Machine-learning estimates, not calculations

{"compound": "cubic MgAg(100) grown on cubic hafnium carbide (100)", "method": "ML-r2SCAN+rVV10", "interface separation energy [J m⁻²]": 2.6}
{"compound": "Pm-3m TiTc(111) on P-3m1 HfS2(0001)", "method": "ML-r2SCAN+rVV10", "remark": "this method failed a lab check: work of separation", "interface separation energy [J m⁻²]": 2}
{"compound": "AlB2-type ThNi2(10-10) grown on tetragonal bismuth oxyselenide (103)", "method": "ML-r2SCAN+rVV10", "remark": "this method failed a lab check: work of separation", "interface separation energy [J m⁻²]": 2.6}
{"compound": "I4/mcm Ir3Si(101) on P6/mmm SrPd5(0001)", "method": "ML-r2SCAN+rVV10", "interface separation energy [J m⁻²]": 4}
{"compound": "β-ZrMo2O8(20-1) grown on trigonal lanthanum oxide (0001)", "method": "ML-r2SCAN+rVV10", "interface separation energy [J m⁻²]": 1.5}
{"compound": "trigonal zirconium ditelluride (0001) grown on hexagonal Ti3Se4(10-10)", "method": "ML-r2SCAN+rVV10", "interface separation energy [J m⁻²]": 0.9}
{"compound": "cubic cobalt disilicide (110) grown on titanium dioxide (110) (P4_2/mnm)", "method": "ML-r2SCAN+rVV10", "remark": "this method failed a lab check: work of separation", "interface separation energy [J m⁻²]": 1.4}
{"compound": "orthorhombic Y3Ge5(001) grown on AlB2-type ytterbium disilicide (11-21)", "method": "ML-r2SCAN+rVV10", "interface separation energy [J m⁻²]": 1.7}
{"compound": "cubic beryllium selenide (100) grown on orthorhombic GeAsSe(001)", "method": "ML-r2SCAN+rVV10", "interface separation energy [J m⁻²]": 0.4}
{"compound": "CsCl-type TbZn(111) grown on cubic hafnium carbide (100)", "method": "ML-r2SCAN+rVV10", "interface separation energy [J m⁻²]": 2.2}
{"compound": "rhombohedral PtTe(0001) grown on orthorhombic SrCaGe(001)", "method": "ML-r2SCAN+rVV10", "remark": "this method failed a lab check: work of separation", "interface separation energy [J m⁻²]": 1}
{"compound": "hexagonal SrAg5(0001) grown on B1 potassium iodide (110)", "method": "ML-r2SCAN+rVV10", "remark": "this method failed a lab check: work of separation", "interface separation energy [J m⁻²]": 0.4}
{"compound": "Pcca BiGaO3(001) on Fm-3m KI(110)", "method": "ML-r2SCAN+rVV10", "interface separation energy [J m⁻²]": 0.4}
{"compound": "I4/mmm Ca2ZnN2(001) on F-43m InP(100)", "method": "ML-r2SCAN+rVV10", "interface separation energy [J m⁻²]": 1.2}
{"compound": "fcc copper(111) grown on L21 Co2FeAl(111)", "method": "ML-r2SCAN+rVV10", "interface separation energy [J m⁻²]": 3.5}
{"compound": "NaTl-type LiGa(110) grown on cubic Laves phase ScNi2(111)", "method": "ML-r2SCAN+rVV10", "interface separation energy [J m⁻²]": 2.8}
{"compound": "cubic yttrium nitride (100) grown on cubic calcium telluride (100)", "method": "ML-r2SCAN+rVV10", "interface separation energy [J m⁻²]": 0.5}
{"compound": "hexagonal BaAgP(10-12) grown on tetragonal magnesium fluoride (100)", "method": "ML-r2SCAN+rVV10", "interface separation energy [J m⁻²]": 0.6}
{"compound": "tetragonal tantalum phosphide (101) grown on B2 HoRh(110)", "method": "ML-r2SCAN+rVV10", "interface separation energy [J m⁻²]": 3.3}
{"compound": "hexagonal chromium aluminum carbide (0001) grown on hexagonal tungsten mononitride (10-10)", "method": "ML-r2SCAN+rVV10", "interface separation energy [J m⁻²]": 3.8}
{"compound": "tetragonal cobalt distannide (100) grown on orthorhombic SrSn(010)", "method": "ML-r2SCAN+rVV10", "interface separation energy [J m⁻²]": 1.1}
{"compound": "I4/mcm Zr2Ni(101) on Fm-3m Cu(110)", "method": "ML-r2SCAN+rVV10", "interface separation energy [J m⁻²]": 3.7}
{"compound": "hexagonal copper(II) sulfide (0001) grown on rhombohedral Zr3O(0001)", "method": "ML-r2SCAN+rVV10", "interface separation energy [J m⁻²]": 4.8}
{"compound": "α-Al(111) grown on tetragonal Cu2HgSiTe4(110)", "method": "ML-r2SCAN+rVV10", "remark": "this method failed a lab check: work of separation", "interface separation energy [J m⁻²]": 0.8}